Estimates, from a fitted model

ML-estimated room-temperature thermal conductivity [W/(m K)]
Ni71Si29 | 20.5
CoPZr | 9.6
As20Re6Si3Zn3 | 3.69
F10NaPb3Y | 0.81
Bi2Co3Tb | 7.1
CuCr0.38Sn1.62S4 | 1.13
Ag2CdCr2H4O10 | 1.22
Nb0.952B1.55Ga0.45 | 45.5
Ni3Sn2S6 | 2.25
RbSn2Cl5 | 0.57
Mo2Rb3S8Sb | 0.89
AgAlMn2 | 10.5
NiP2Sn | 17.6
Nb3.1Pt0.9 | 10.3
V0.01Ti0.99CoSb | 20.5
CuNi3Se9V2 | 1.68
Sr0.4Sn0.6S | 1.00
BLaMo3O12 | 1.93
O3TbY | 3.12
BiOSe2Sm | 1.40
GaH4O14TlV4 | 1.50
Ba3SSe2 | 3.43
MgSiN1.94As0.06Yb0.02O0.03 | 13.4
CdH4O6Se | 1.42